Surrogate-model predictions

monoclinic HfO2, complex of K substituting for Hf and Ta on the Hf sublattice at nearest-neighbour separation | ML-HSE06 | equilibrium binding energy at the conduction band's bottom: -0.26 eV
bixbyite In2O3, Br at a site normally held by O next to Be at an interstitial site | ML-HSE06 | fixed-charge binding energy for Br_O(+1) + Be_i(+2) + 2 e⁻ → Br_O–Be_i(+1): -0.51 eV
wurtzite GaN (P63mc), C on Ga's site next to Ca on Ga's site | estimated HSE06 | binding energy with pair and constituents neutral: 3.88 eV
rock-salt MgO, substitutional cadmium on the magnesium sublattice paired with phosphorus on the oxygen site | surrogate HSE06 | binding energy for Cd_Mg(+1) + P_O(+4) → Cd_Mg–P_O(+5): 0.38 eV
α-Al2O3, P_O substitutional defect adjacent to a single Al vacancy | surrogate HSE06 | association energy for P_O(+5) + v_Al(+1) → P_O–v_Al(+6): 7.08 eV
beta-Si3N4 (P63/m), Be_Si substitutional defect next to C occupying one N site | surrogate HSE06 | binding energy (attraction positive) for Be_Si(-1) + C_N(0) → Be_Si–C_N(-1): 1.41 eV
4H-SiC, Ca at a site normally held by C adjacent to the C-on-Si substitution | ML-predicted HSE06 | charge-conserving binding energy for C_Si(0) + Ca_C(-2) → C_Si–Ca_C(-2): 1.94 eV
HfZrO4 (Pc), Ti on the Hf sublattice paired with In substituting for Hf at nearest-neighbour distance, an ordered alloy | ML-HSE06 | association energy for In_Hf(-1) + Ti_Hf(0) → In_Hf–Ti_Hf(-1): 0.13 eV
InGaZnO4 (P2/m), nitrogen replacing an oxygen atom next to substitutional phosphorus on the zinc sublattice, an ordered alloy | ML-predicted HSE06 | binding energy (positive if they attract) (N_O(-1) + P_Zn(+1) → N_O–P_Zn(0)): 0.95 eV
silicon, lithium replacing a silicon atom paired with a tin atom occupying a silicon site | ML-HSE06 | binding energy (positive if they attract) (Li_Si(0) + Sn_Si(0) → Li_Si–Sn_Si(0)): 0.66 eV
monoclinic ZrO2, Sc on Zr's site next to interstitial K | ML-predicted HSE06 | complex binding energy with E_F at mid-gap: 0.51 eV
β-Ga2O3, nearest-neighbour pair of one Ni atom in an interstitial position and substitutional N on the O site | ML-predicted HSE06 | energy lowering upon pairing, N_O(0) + Ni_i(+1) → N_O–Ni_i(+1): 1.36 eV
B4 ZnO, As on the O site paired with a missing O atom | surrogate HSE06 | stabilization energy of the pair in As_O(-1) + v_O(+2) → As_O–v_O(+1): 1.41 eV
cubic GaAs, W replacing a Ga atom beside Ca substituting for Ga | estimated HSE06 | defect-pair binding energy for Ca_Ga(-1) + W_Ga(+3) → Ca_Ga–W_Ga(+2): 0.81 eV
α-quartz SiO2, extra, interstitial C atom next to interstitial H | ML-HSE06 | binding energy of the neutral pair: 3.37 eV
wurtzite AlN, Be_Al-Mo_Al complex | ML-predicted HSE06 | equilibrium binding energy at mid-gap: 0.68 eV
argutite (GeO2), one Ni atom in an interstitial position as a nearest neighbour of Si substituting for Ge | ML-HSE06 | energy released by the reaction Si_Ge(0) + Ni_i(+1) → Si_Ge–Ni_i(+1): 0.09 eV